# Neural-network predictions (not calculations)

Crystal; Symmetry; Case; Functional; IP [eV]
AgReO2F4; P-421m; (001) surface, from the bulk band edges; ML-HSE06 hybrid DFT; 8.47
GeSi15; P1; (100) surface, from the bulk band edges; ML-HSE06 hybrid DFT; 5.24